{"compound": "La4RhH8", "space_group": "Pm-3m", "method": "ML-r²SCAN", "shear modulus [GPa]": 32.1}
{"compound": "BP(111)A (F-43m)/GaN(11-20) (P63mc)", "method": "ML-r2SCAN+rVV10", "remark": "this method failed a lab check", "W_sep [J/m²]": 3.17}
{"compound": "Ca6Sb3As", "space_group": "P21/c", "system": "single Sb ↔ As site swap, charge: 0", "method": "ML-r²SCAN", "energy cost of swapping two nearby atoms [eV]": 0.62}
{"compound": "SrZrO3(110) (Pm-3m) contacted by TaSi2(10-10) (P6422), fit 3", "method": "ML-r2SCAN+rVV10 with HSE06 band edges", "remark": "this method failed a lab check", "Schottky barrier to the conduction band [eV]": 0.92}
{"compound": "C30H40CoN6", "space_group": "P-1", "method": "ML-r²SCAN", "shear modulus [GPa]": 5.3}
{"compound": "ZrTeS4", "space_group": "P2/m", "method": "ML-r2SCAN and r2SCAN+rVV10", "static dielectric constant": 70}
{"compound": "CaPt2Al3", "space_group": "C2/m", "method": "ML-r²SCAN", "ħω_p [eV]": 4.07}
{"compound": "PmNiSi2", "space_group": "Cmcm", "method": "ML-r²SCAN", "remark": "4f levels left out", "estimated band gap [eV]": 0.00}
{"compound": "NiAl3SiN5", "space_group": "P2221", "method": "ML-r²SCAN", "heat of formation [eV/atom]": -1.21}
{"compound": "4H-SiC(000-1) covered by TiIr3", "method": "ML-r2SCAN with HSE06 band edges", "remark": "this method failed a lab check", "Schottky barrier to the conduction band [eV]": 1.32}
{"compound": "LaGa0.25Y0.75O3/Sr0.5Pb0.5Sn0.75Ti0.25O3 on a (001) Sr0.5Pb0.5Hf0.75Ti0.25O3 substrate", "method": "an ML model of a dielectric-dependent hybrid + SOC", "remark": "this method failed a lab check", "valence band offset Ev(LaGa0.25Y0.75O3) − Ev(Sr0.5Pb0.5Sn0.75Ti0.25O3) [eV]": -0.54}
{"compound": "Lu3Mn5O14", "space_group": "R-3m", "method": "ML-r2SCAN+U", "remark": "without LO-TO splitting", "highest phonon wavenumber at q = 0 (without LO–TO splitting) [1/cm]": 722}
{"compound": "Ag2Cd2Zn2GeSe7", "space_group": "I4/mmm", "method": "ML-r²SCAN", "ion-clamped dielectric constant (r²SCAN)": 8.7}
{"compound": "MgSc2AlPd2Rh2", "space_group": "R3m", "method": "ML-r²SCAN", "bulk elastic modulus [GPa]": 141}
{"compound": "Li-terminated γ-LiAlO2-type LiAlO2(101) with a Cr(110) overlayer", "method": "ML-r2SCAN+rVV10 with HSE06 band edges", "Schottky barrier to the conduction band [eV]": 1.86}
{"compound": "ScCTaO6", "space_group": "P42nm", "method": "ML-r²SCAN", "effective mass of holes [m_e]": 2.31}